InAs0.375P0.625/In0.1875Al0.125Ga0.6875Sb on GaSb(110) by ML-HSE06+SOC (remark: this method failed a lab check) → electron barrier from the first layer into the second 0.85 eV